Approximate values: calculated results with some random noise added.

At the approximate HSE06 level, the binding energy for neutral pair from neutral constituents (positive means attraction) for F$_\text{S}$-Ti$_\text{Mo}$ in molybdenite (MoS$_{2}$) (P6$_{3}$/mmc, #194) is 1.53 eV.
Approximate r2SCAN | Na as an interstitial at the interface of Si on Si0.75Ge0.25(001) (1.66×10¹⁴ per cm²) (remark: the alloy is an ordered stand-in) | interface segregation energy E$_{seg}$ with respect to bulk Si | -0.23 eV
For reference, the approximate HSE06 metastable trap depth E$_{c}$ − E$_{t}$ (-1/-2) for Cl$_\text{O}$-F$_\text{O}$ in m-ZrO$_{2}$ is -0.22 eV.
For Ca$_{3}$PN (100) with a CoSi (100) overlayer (remark: this method failed a lab check: work of separation), we find the approximate r²SCAN+rVV10 interfacial work of separation to be about 1.77 J m⁻².
[approximate r2SCAN] The single-vacancy formation energy for vacancy-assisted diffusion of substitutional Cr on Pt sites in fcc Pt (remark: In r2SCAN the guest polarises the host, so that the supercell has 14 Bohr magnetons at the lowest form, and 8 at the saddle) is about 1.0 eV.
The short answer is that the approximate HSE06 E(Ge site, 1st atomic layer of Ge) − E(main interface site) for substitutional Bi on the Ge site at the GaAs/Ge(001) interface (1.55 × 10¹⁴ atoms per square centimeter) is about 0.0 eV.
System: the ZnTe$_{0.5}$S$_{0.5}$/Zn$_{0.8125}$Mg$_{0.1875}$S$_{0.75}$Te$_{0.25}$ heterojunction on a (001) GaAs substrate; functional: approximate HSE06 + spin-orbit coupling; valence band lineup (first layer measured from the second layer): 0.6 eV.
Approximate r2SCAN (0 1 0) in-plane migration barrier (upper bound) for Ar migration by the interstitial mechanism in HfO2 (Pca21, polar orthorhombic, charge 0): 2.25 eV.
Using approximate HSE06, we find that the E$_{m}$ (3D) for Fe hopping between interstitial positions in bixbyite In$_{2}$O$_{3}$ (q = +3, unpaired electrons: 5) is 1.37 eV.
